This document contains no calculations or measurements, only machine-learned estimates of what each named method would give. Some random noise has been added.

Property: neutral-pair binding energy (positive when the pair is more stable than its separate neutral parts); system: the nearest-neighbour pair of Ba on the Hf sublattice and one Mn atom in place of a host Hf atom in HfO2 (P21/c); estimated HSE06 value: about 1.95 eV.
Our estimated HSE06 estimate of the neutral-pair binding energy for a single Zn interstitial directly beside Si occupying one Zr site in monoclinic ZrO2 is 2.3 eV.
For the defect binding energy (pair and separate parts all uncharged, positive means bound) of the Ru interstitial next to one Si atom in place of a host W atom in bulk 2H-WS2, estimated HSE06 yields 2.4 eV.
What does estimated HSE06 give for the binding energy of the Cl-on-Te substitution and Co substituting for Cd side by side in CdTe (remark: all defects neutral)? 0.3 eV.
According to estimated HSE06, the pair binding energy for the 1NN complex of one Si atom in place of a host Sn atom with substitutional F on the O site in SnO (P4/nmm) (remark: all defects neutral) equals about 0.4 eV.
If you need the neutral-pair binding energy for a single H adatom as a nearest neighbour of the P_W substitutional defect in monolayer WSe2, estimated HSE06 gives 2.2 eV.
Property: binding energy (cost of moving the two defects far apart, all species neutral); system: Te on the O sublattice immediately neighbouring the Pt interstitial in Al2O3 (R-3c); estimated HSE06 value: about 1.59 eV.
Property: binding energy (drop in energy from two distant neutral defects to one neutral pair); system: H at an interstitial site and Sc on the Cu sublattice side by side in cuprite Cu2O; estimated HSE06 value: 1.09 eV.
For the V_Ga defect in GaAs after capturing Pt at an interstitial site, estimated HSE06 gives the pairing energy (isolated neutral defects minus neutral pair, positive if bound) as 3.9 eV.
At the estimated HSE06 level, the pairing energy (isolated neutral defects minus neutral pair, positive if bound) for substitutional Bi on the C site and a single Co atom replacing Si on neighbouring sites in SiC (F-43m) is 3.6 eV.
With estimated HSE06, the neutral-pair binding energy for Mn at an interstitial site next to one Ag atom in an interstitial position in fluorite CeO2 is about 0.5 eV.
Estimated HSE06 complex binding energy (sum of the two neutral formation energies minus that of the neutral pair) for the first-neighbour pair formed by Re on the Zn sublattice and P occupying one S site in ZnS (F-43m): 3.7 eV.
The estimated HSE06 prediction for the complex binding energy (sum of the two neutral formation energies minus that of the neutral pair) of CdTe in which a vacancy on the Te sublattice has captured an extra Cr atom between lattice sites is 0.97 eV.
